Values estimated by a neural network for possibly hypothetical materials:

When neodymium monotelluride (100) grown on gold(100), lattice match 3 is calculated with ML-r2SCAN+rVV10 (remark: this method failed a lab check), the work of separation is 1.9 J/m2.
We ran ML-r2SCAN+rVV10 on P42/nmc Zn3P2(001) on I41md NbP(001) (remark: this method failed a lab check) and found that its work of separation is 2.8 J/m2.
When pentatungsten trisilicide (100) grown on germanium(110), lattice match 3 is calculated with ML-r2SCAN+rVV10 (remark: this method failed a lab check), the work of separation is 2.3 J/m2.
When I4/mmm Pt2Si(100) on P21/m ZrS3(001) is calculated with ML-r2SCAN+rVV10 (remark: this method failed a lab check), the work of separation is 0.8 J/m2.
When ZrGeTe4(010) grown on beryllium fluoride (10-11) is calculated with ML-r2SCAN+rVV10 (remark: this method failed a lab check), the work of separation is 0.2 J/m2.
We ran ML-r2SCAN+rVV10 on Fm-3m YP(100) on P21/m PbTi3O7(100) (remark: this method failed a lab check) and found that its work of separation is 0.8 J/m2.
We ran ML-r2SCAN+rVV10 on iron monostannide (0001) grown on Sr3As4(110) (remark: this method failed a lab check) and found that its work of separation is 1.4 J/m2.
We ran ML-r2SCAN+rVV10 on MnGa(001) grown on SrCu2O2(100) (remark: this method failed a lab check) and found that its work of separation is 1.9 J/m2.
When ZrRh3(110) grown on tricalcium tungstate (010) is calculated with ML-r2SCAN+rVV10 (remark: this method failed a lab check), the work of separation is 2.1 J/m2.
When SrMg2As2(0001) grown on barium tritelluride (100) is calculated with ML-r2SCAN+rVV10 (remark: this method failed a lab check), the work of separation is 0.5 J/m2.
When bismuth(0001) grown on CuMnAs(100) is calculated with ML-r2SCAN+rVV10 (remark: this method failed a lab check), the work of separation is 0.9 J/m2.
We ran ML-r2SCAN+rVV10 on silver aluminum sulfide (101) grown on SrCuAs(10-10) (remark: this method failed a lab check) and found that its work of separation is 1.0 J/m2.
We ran ML-r2SCAN+rVV10 on F-43m CdTe(110) on P42/mnm TiO2(110), fit 2 (remark: this method failed a lab check) and found that its work of separation is 0.3 J/m2.
We ran ML-r2SCAN+rVV10 on P4/nmm SnO(001) on R-3c Al2O3(0001) (remark: this method failed a lab check) and found that its work of separation is 0.6 J/m2.
We ran ML-r2SCAN+rVV10 on P42/mnm SnO2(100) on Pa-3 RuTe2(100) (remark: this method failed a lab check) and found that its work of separation is 0.9 J/m2.
When Cmcm SnSe(010) on Fm-3m HfO2(110) is calculated with ML-r2SCAN+rVV10 (remark: this method failed a lab check), the work of separation is 0.8 J/m2.
We ran ML-r2SCAN+rVV10 on hexagonal cobalt(0001) grown on barium hexafluorotitanate (11-20) (remark: this method failed a lab check) and found that its work of separation is 0.4 J/m2.
When Pnma MoO3(100) on Pnma LaBO3(101) is calculated with ML-r2SCAN+rVV10 (remark: this method failed a lab check), the work of separation is 0.4 J/m2.
We ran ML-r2SCAN+rVV10 on P-3m1 SrZn2As2(0001) on Pnma TaVO5(100) (remark: this method failed a lab check) and found that its work of separation is 0.4 J/m2.
When Pa-3 SrN2O6(100) on F-43m ZnS(100), fit 2 is calculated with ML-r2SCAN+rVV10 (remark: this method failed a lab check), the work of separation is 0.4 J/m2.
When praseodymium oxychloride (001) grown on zinc aluminum telluride (100) is calculated with ML-r2SCAN+rVV10 (remark: this method failed a lab check), the work of separation is 0.1 J/m2.
We ran ML-r2SCAN+rVV10 on niobium diselenide (0001) grown on vanadium(110) (remark: this method failed a lab check) and found that its work of separation is 2.7 J/m2.
We ran ML-r2SCAN+rVV10 on samarium(0001) grown on hafnium nitride (100) (remark: this method failed a lab check) and found that its work of separation is 2.3 J/m2.
When copper gallium diselenide (110) grown on yttrium oxyfluoride (0001) is calculated with ML-r2SCAN+rVV10 (remark: this method failed a lab check), the work of separation is 0.4 J/m2.